* CuNiRh4Ga2 [P4/mmm]: ML-DFT (r2SCAN) imaginary part of the dielectric constant due to interband transitions at 1 eV 36.2
* Ti3TaRu2 [P4/mmm]: ML-DFT (r2SCAN) imaginary part of the dielectric constant due to interband transitions at 1 eV 26.9
* AgAuZn4 [C2/m]: ML-DFT (r2SCAN) imaginary part of the dielectric constant due to interband transitions at 1 eV 30.1
* Ti8Zn6Rh2Au [Pm]: ML-DFT (r2SCAN) imaginary part of the dielectric constant due to interband transitions at 1 eV 44.0
* NbCrCP [P63mc]: ML-DFT (r2SCAN) imaginary part of the dielectric constant due to interband transitions at 1 eV 38.8
* La3GeSe2 [Immm]: ML-r²SCAN+rVV10 imaginary part of the dielectric constant due to interband transitions at 1 eV 2.94
* CaSr2Cu9 [R-3m]: ML-DFT (r2SCAN) imaginary part of the dielectric constant due to interband transitions at 1 eV 39.6
* LaAl2InSi2Ni6 [Pmmm]: ML-DFT (r2SCAN) imaginary part of the dielectric constant due to interband transitions at 1 eV 27.2
* ScAl4Co3Pt6 [Immm]: ML-DFT (r2SCAN) imaginary part of the dielectric constant due to interband transitions at 1 eV 35.1
* CrZr6Al5 [Cmmm]: ML-DFT (r2SCAN) imaginary part of the dielectric constant due to interband transitions at 1 eV 37.4
* Cu2Au3Sn [Cm]: ML-DFT (r2SCAN) imaginary part of the dielectric constant due to interband transitions at 1 eV 43.5
* La2P3InSn4 [P4/mmm]: ML-DFT (r2SCAN) imaginary part of the dielectric constant due to interband transitions at 1 eV 30.9
* ZrPt5 [C2/m]: ML-DFT (r2SCAN) imaginary part of the dielectric constant due to interband transitions at 1 eV 45.8
* Sc2Rh3Ag [P-3m1]: ML-DFT (r2SCAN) imaginary part of the dielectric constant due to interband transitions at 1 eV 33.0
* BaSr4Al13Ir4Pt2 [Cmmm]: ML-DFT (r2SCAN) imaginary part of the dielectric constant due to interband transitions at 1 eV 28.2
* Hf3Pd2N [Cmmm]: ML-DFT (r2SCAN) imaginary part of the dielectric constant due to interband transitions at 1 eV 27.9
* FeRu6Pd [P-6m2]: ML-DFT (r2SCAN) imaginary part of the dielectric constant due to interband transitions at 1 eV 88
* BaAu5Zn2 [Immm]: ML-DFT (r2SCAN) imaginary part of the dielectric constant due to interband transitions at 1 eV 40.8
* La4Pt2Ge [R-3m]: ML-DFT (r2SCAN) imaginary part of the dielectric constant due to interband transitions at 1 eV 36.2
* AgHg3P3Rh2 [Pmm2]: ML-DFT (r2SCAN) imaginary part of the dielectric constant due to interband transitions at 1 eV 19.8
* Sc10Ta3C6 [Immm]: ML-DFT (r2SCAN) imaginary part of the dielectric constant due to interband transitions at 1 eV 22.4
* Sr2La3Al7Ga7Pt5 [Pmmm]: ML-DFT (r2SCAN) imaginary part of the dielectric constant due to interband transitions at 1 eV 25.3
* Rb8H3O [R-3m]: ML-DFT (r2SCAN) imaginary part of the dielectric constant due to interband transitions at 1 eV 1.08
* Ba3Au4Zn2Ga2 [P-3m1]: ML-DFT (r2SCAN) imaginary part of the dielectric constant due to interband transitions at 1 eV 25.0
* LaCo2Ge2 [I4/mmm]: ML-DFT (r2SCAN) imaginary part of the dielectric constant due to interband transitions at 1 eV 21.6
* Zr5Si4O [Immm]: ML-DFT (r2SCAN) imaginary part of the dielectric constant due to interband transitions at 1 eV 27.6
* Ba2Cu3ZnAl4 [P-4m2]: ML-DFT (r2SCAN) imaginary part of the dielectric constant due to interband transitions at 1 eV 29.8
* Ba3Al4Ge4 [Cmcm]: ML-DFT (r2SCAN) imaginary part of the dielectric constant due to interband transitions at 1 eV 18.3
* CaLa2Mg9 [R-3m]: ML-DFT (r2SCAN) imaginary part of the dielectric constant due to interband transitions at 1 eV 39.5
* LaTaRhSbP [P4/nmm]: ML-DFT (r2SCAN) imaginary part of the dielectric constant due to interband transitions at 1 eV 19.2
* ZrMnCu6Ni6Pd8 [Pm]: ML-DFT (r2SCAN) imaginary part of the dielectric constant due to interband transitions at 1 eV 44.5
* ordered CaAl1.5In0.5 [P4/mmm]: ML-DFT (r2SCAN) imaginary part of the dielectric constant due to interband transitions at 1 eV 29.9